Surrogate-model predictions

At the ML-predicted HSE06 level, a Sn atom occupying a C site next to the Si vacancy in 4H-SiC shows a binding energy in the neutral charge state of 4.47 eV.
At the ML-HSE06 level, a complex of a single N atom replacing S and Ag on the Mo sublattice at nearest-neighbour separation in 2H-MoS2 (remark: shallow levels aren't counted) shows a thermodynamic 0/-1 level above the valence band of 0.35 eV.
According to surrogate r2SCAN, the Te interstitial in charge state +2 in monoclinic HfO2 has a hopping barrier for long-range diffusion of 2.52 eV.
At the ML-estimated HSE06 level, Zn on Ge's site next to interstitial O in diamond-cubic Ge (Fd-3m) shows a binding energy, neutral complex from neutral partners of 0.21 eV.